# Surrogate-model predictions for known or invented materials (not simulated directly)

Calculations on RbK₂ZrTeBrF₄ (I4mm) with ML-DFT-r2SCAN yield an electron mass m* in the basal (ab) plane of 4.2 m₀.
With ML-r2SCAN+U, we obtain for AlGeWO₆ (P4₂nm) an electron mass m* in the basal (ab) plane of 3.0 m₀.
Calculations on Na₃MnO₅ (P3₁21) with ML-DFT-r2SCAN yield an electron mass m* in the basal (ab) plane of 13.1 m₀.
Calculations on CaTi(BiO₃)₂ (R3̄) with ML-DFT-r2SCAN yield an electron mass m* in the basal (ab) plane of 1.12 m₀.
Calculations on Ca₂H₃Cl (P3̄m1) with ML-DFT-r2SCAN yield an electron mass m* in the basal (ab) plane of 0.74 m₀.
Calculations on ZrTa₃O₆ (R3̄) with ML-r2SCAN+U yield an electron mass m* in the basal (ab) plane of 4.9 m₀.
Calculations on POBrF₄ (I4cm) with ML-r2SCAN+rVV10 yield an electron mass m* in the basal (ab) plane of 4.2 m₀.
With ML-r2SCAN+U, we obtain for NaNiMoF6 (P-31c) an electron mass m* in the basal (ab) plane of 25.2 m₀.
Calculations on TlZn₃CoO₆ (R3m) with ML-DFT-r2SCAN yield an electron mass m* in the basal (ab) plane of 0.30 m₀.
With ML-DFT-r2SCAN, we obtain for Ba₃CrSr₂O₉ (P3̄m1) an electron mass m* in the basal (ab) plane of 6.5 m₀.
Calculations on Ca₃MnSb₂O₉ (P3̄m1) with ML-r2SCAN+U yield an electron mass m* in the basal (ab) plane of 0.34 m₀.
With ML-r2SCAN+rVV10, we obtain for La₂Y₂GeSb₄S₁₃ (P4₂/mbc) an electron mass m* in the basal (ab) plane of 0.53 m₀.
Calculations on Na₂PbMnCl₆ (R3) with ML-r2SCAN+U+rVV10 yield an electron mass m* in the basal (ab) plane of 2.37 m₀.
With ML-r2SCAN+rVV10, we obtain for AcIBrCl (R3m) an electron mass m* in the basal (ab) plane of 0.79 m₀.
With ML-DFT-r2SCAN, we obtain for Ba12Mg3In2Fe4S6O18 (P-4m2) an electron mass m* in the basal (ab) plane of 8.1 m₀.
Calculations on CdSnWO₆ (R3̄) with ML-DFT-r2SCAN yield an electron mass m* in the basal (ab) plane of 0.69 m₀.